Crystal & Space group & Case & Theory & E$_{vac}$ − E$_{F}$ [eV] \\
\hline
monoclinic Dy5 S7 & C2/m & (010) slab & ML-r²SCAN & 3.4 \\